For the model, Pa-3 Sr(BrO3)2 gets an ML-estimated elastic constant C44 of 15 GPa.
For the model, Cs2 I6 Ru1 gets an ML-estimated elastic constant C44 of 7.6 GPa.